Estimates, from a fitted model

Columns: ML-estimated C44 [gigapascals]; ML-estimated highest phonon frequency [cm⁻¹]; ML-estimated average atomic volume [Å³]
Br$_{7}$Fe$_{3}$Li = 7.8 310 25.0
Mg$_{3}$Fe$_{2}$Ge$_{3}$O$_{12}$ = 79 824 10.48
Er$_{3.58}$CoMg$_{1.42}$ = 28.4 236 25.4
Li$_{9}$LaN$_{4}$ = 36.0 708 11.41
OP = 10.6 1018 16.57
ScAsSe$_{4}$ = 16.8 319 25.2
ZnMnAsO$_{6}$ = 52 771 10.07
CuSi (Pm$\bar{3}$m) = 51 290 13.34